Approximate values from a learned model for materials that may not exist (not calculations):

At the ML-r²SCAN+rVV10 level, As2Ca4Te3Zn2(11-20) in P-3m1, trigonal (from the bulk band edges) shows an ionization energy of 3.94 eV.
According to ML-r2SCAN, the (010) surface of LiSb(BO3)2 in P21/c (from the bulk band edges) has an ionization energy of 8.55 eV.
According to ML-HSE06, AsBeLi(101) in P4/nmm, tetragonal (from the bulk band edges) has an ionization energy of 3.61 eV.
At the ML-HSE06 level, FeMn2O6Rb(110) in C2/c, monoclinic (from the bulk band edges) shows an ionization energy of 6.30 eV.
At the ML-HSE06 level, the (001) surface of YZn2CdIn2Fe12O21 in P-1 (from the bulk band edges) shows an ionization energy of 4.95 eV.
At the ML-r2SCAN level, the (10-11) surface of LiInS2 in R-3m (from the bulk band edges) shows an ionization energy of 6.04 eV.
At the ML-HSE06 level, CdO3Sn2(112) in I4/mcm, tetragonal (from the bulk band edges) shows an ionization energy of 4.84 eV.
At the ML-r²SCAN+U level, spinel nickel germanate(331) (from the bulk band edges) shows an ionization energy of 6.67 eV.
At the ML-HSE06 level, M'-gadolinium tantalate(010) (from the bulk band edges) shows an ionization energy of 8.56 eV.
At the ML-HSE06 level, BeCdTe2(102) in I-42d, tetragonal (from the bulk band edges) shows an ionization energy of 5.70 eV.
According to ML-r2SCAN, AlO6SbSr2(111) in Aem2, orthorhombic (from the bulk band edges) has an ionization energy of 5.26 eV.
According to ML-r2SCAN, Mg2N7O6Rb(100) in P-1, triclinic (from the bulk band edges) has an ionization energy of 6.28 eV.